These notes report only estimates from a machine-learned model of what the named methods would give, not calculations or measurements. Some random noise has been added.

Going by surrogate HSE06, the neutral-pair binding energy for a defect pair in Ge with a substitutional Cr atom next to an extra Ti atom between lattice sites should be 2.6 eV.
In the surrogate HSE06 description of N substituting for Ge and interstitial Cr side by side in SiGe (F-43m), the binding energy (cost of moving the two defects far apart, all species neutral) is 2.23 eV.
With the surrogate HSE06 functional, the neutral complex binding energy for a single Bi atom replacing Ge and Ni on the Ge sublattice side by side in Ge (Fd-3m) works out to about 1.5 eV.
With surrogate HSE06, the neutral-state binding energy for the 1NN complex of the Na_i defect with P on the Ge sublattice in germanium is 0.4 eV.
Question: For the vacancy-centred Be3InV cluster in Ge (Fd-3m) (remark: all defects neutral), what is the total binding energy in surrogate HSE06? Answer: 2.7 eV.
Within surrogate HSE06, the pair binding energy for Re at a site normally held by Ge next to Na on the Ge sublattice in Ge (Fd-3m) (remark: all defects neutral) comes to 1.9 eV.
As for Mo on a host lattice site and a single vanadium atom replacing Ge on neighbouring sites in germanium, the association energy (energy released on pairing, with all species neutral) with surrogate HSE06 comes out at 2.2 eV.
With surrogate HSE06, the interstitial-to-cluster binding energy for the vacancy-centred In4V cluster in Ge with one Cr atom in an interstitial position attached (remark: all defects neutral) is 1.5 eV.
Surrogate HSE06 | SiGe, ordered as zinc blende (the real alloy is random) with Cu substituting for Ge sitting right next to the C_Ge substitutional defect | pair dissociation energy (energy needed to split the neutral pair into isolated neutral defects) | 0.55 eV
For the pair dissociation energy (energy needed to split the neutral pair into isolated neutral defects) for C on a host lattice site and a substitutional Zr atom in adjacent positions in the Ge (Fd-3m) lattice, the surrogate HSE06 value is about 1.7 eV.
The entry for the Ba_Ge substitutional defect as a nearest neighbour of an interstitial Nb atom in SiGe, ordered as zinc blende (the real alloy is random) records the surrogate HSE06 binding energy (energy released when two neutral defects form a neutral pair) as about 2.47 eV.
The table lists the surrogate HSE06 incremental interstitial binding energy for the defect in germanium made by adding an interstitial O atom to a dopant-vacancy complex of composition As3V (remark: all defects neutral) as 0.67 eV.
At the surrogate HSE06 level, the association energy (energy released on pairing, with all species neutral) for the nearest-neighbour pair of the F_Ge substitutional defect and one Zr atom in an interstitial position in SiGe, ordered as zinc blende (the real alloy is random) is 2.95 eV.
Question: For a pair of adjacent defects in Ge comprising an interstitial Mo atom and one Ti atom in an interstitial position, what is the binding energy (drop in energy from two distant neutral defects to one neutral pair) in surrogate HSE06? Answer: 1.3 eV.
